| formula | symmetry | functional | estimated E_gap [eV] |
|---|---|---|---|
| Cs2SiTeS2 | C2/m | ML-r2SCAN+rVV10 | 2.46 |